At the ML-r2SCAN+rVV10 level, Y2Ag6Te3Se3 (space group Cmmm, no. 65) shows an effective mass of holes of 0.45 m_0. According to ML-DFT-r2SCAN, Ho2CuB4O10 (space group Imm2, no. 44) has an effective mass of holes of 13.0 m_0. According to ML-DFT-r2SCAN, Zr5O4N4 (space group F-43m, no. 216) has an effective mass of holes of 2.15 m_0. According to ML-r2SCAN, averaged at 300 K, over all directions, Pr2Ti2O7 (praseodymium titanate) (space group Fd-3m, no. 227) has an avg. mh* of 1.85 m_0. According to ML-DFT-r2SCAN, the calcium zirconium fluoride CaZr2F11 (space group C2/c, no. 15) has an effective mass of holes of 12.0 m_0. At the ML-HSE06 with spin-orbit coupling where it matters, averaged at 300 K, over all directions level, the sodium lanthanum hafnium sulfide NaLaHf2S6 (space group C2/m, no. 12) shows a direction-averaged hole mass from HSE06 of 0.88 m_0. According to ML-r2SCAN+U, the lithium uranium fluoride Li3UF6 (space group Cmcm, no. 63) has an effective mass of holes of 30.1 m_0. At the ML-DFT-r2SCAN level, Na2NbPN4 (space group I-4) shows an effective mass of holes of 2.13 m_0. At the ML-r2SCAN+U level, the cesium potassium chromium oxide CsK2CrO4 (space group I-42m, no. 121) shows an effective mass of holes of 8.9 m_0. According to ML-r2SCAN+rVV10, C16H11Cl4CsO6 (space group P-1, no. 2) has an effective mass of holes of 12.1 m_0. According to ML-r2SCAN+U+rVV10, Cu3Ti2Br9 (space group I23) has an effective mass of holes of 7.1 m_0. According to ML-r2SCAN+rVV10, the sodium rubidium magnesium chloride NaRbMgCl4 (space group P2_1/m, no. 11) has an effective mass of holes of 2.17 m_0. According to ML-DFT-r2SCAN, the lithium aluminum oxide Li3AlO3 (space group P2_1/c, no. 14) has an effective mass of holes of 7.3 m_0. At the ML-HSE06 with spin-orbit coupling where it matters, averaged at 300 K, over all directions level, La6MgGe2Se14 (space group P3) shows a direction-averaged hole mass from HSE06 of 0.94 m_0. At the ML-r2SCAN+rVV10 level, FrAsS3 (space group Immm, no. 71) shows an effective mass of holes of 1.66 m_0. At the ML-HSE06 with spin-orbit coupling where it matters, averaged at 300 K, over all directions level, CdGaSbS (space group Pna2_1, no. 33) shows a direction-averaged hole mass from HSE06 of 0.33 m_0. At the ML-DFT-r2SCAN level, the bismuth calcium oxide Bi4CaO8 (space group P-1, no. 2) shows an effective mass of holes of 1.90 m_0. At the ML-r2SCAN+rVV10 level, C17H11N5O2 (space group P-1) shows an effective mass of holes of 7.4 m_0. At the ML-HSE06 with spin-orbit coupling where it matters, averaged at 300 K, over all directions level, Mg2Zn3SeS4 (space group Imm2, no. 44) (carriers: holes) shows a direction-averaged hole mass from HSE06 of 0.94 m_0. At the ML-r2SCAN+rVV10 level, La6CoBr10 (space group P-1) shows an effective mass of holes of 3.5 m_0. According to ML-DFT-r2SCAN, the rubidium protactinium plutonium oxide Rb3Pa2PuO9 (space group P-3m1, no. 164) has an effective mass of holes of 6.2 m_0. At the ML-DFT-r2SCAN level, K2SrSi3H12 (space group R-3m, no. 166) shows an effective mass of holes of 1.07 m_0. At the ML-DFT-r2SCAN level, Cs2K2Hf2SnF16 (space group Cmce, no. 64) shows an effective mass of holes of 32 m_0. At the ML-DFT-r2SCAN level, CsTaB2O6 (space group Pmn2_1, no. 31) shows an effective mass of holes of 2.75 m_0.